Machine-learning estimates for materials that may not exist:

formula; symmetry; theory; result
K₂Cu₂HfTe₄; C222, orthorhombic; ML-r²SCAN; r2SCAN electronic dielectric constant 6.2
Cs₃Na₃BiAsSe₇; P3, trigonal; ML-HSE06; optical permittivity ε_opt 4.5
Na2Pr4O7; P-1; ML-GGA-PBEsol; optical permittivity ε_opt 4.2
ZnS₂O₆Cl₂; P-3, trigonal; ML-r²SCAN; r2SCAN electronic dielectric constant 2.6
FrNb₃O₈; Pnma, orthorhombic; ML-HSE06, on the structure from r²SCAN+U; optical permittivity ε_opt 3.7
GaS; Pnnm; ML-r²SCANh; optical permittivity ε_opt 6.4
CsSr₂Li₂P₃O₁₁; P6₃, hexagonal; ML-r²SCAN; optical permittivity ε_opt 2.6
Ba₁₀Np₃Ti₂SnO₂₄; P-1, triclinic; ML-r²SCANh; optical permittivity ε_opt 4.2
YCu₃(OH)₆Cl₃; P-3m1, trigonal; ML-r²SCAN and HSE06; optical permittivity ε_opt 3.2
Dy(HCO₂)₃; R3m, rhombohedral; ML-r²SCAN; r2SCAN electronic dielectric constant 3.0
Al₃N₂ClO₃F₁₂; Pc, monoclinic; ML-r²SCAN; r2SCAN electronic dielectric constant 2.1
Au₂Al₂TeS₃; C2, monoclinic; ML-r²SCAN; r2SCAN electronic dielectric constant 6.7
Cs₃LiMo₄P₄Cl₄O₂₀; R3m, rhombohedral; ML-HSE06; optical permittivity ε_opt 3.0
ZrV2MoS6; R3; ML-r²SCAN+U and HSE06; optical permittivity ε_opt 13
Gd(NO₃)(OCs)₂; P2₁, monoclinic; ML-r²SCAN+rVV10 and HSE06; optical permittivity ε_opt 2.8
Ba₆Y₃Pa₃Ti₂Pb₆O₃₀; Pmc2₁, orthorhombic; ML-r²SCAN and r²SCAN+rVV10; optical permittivity ε_opt 5.1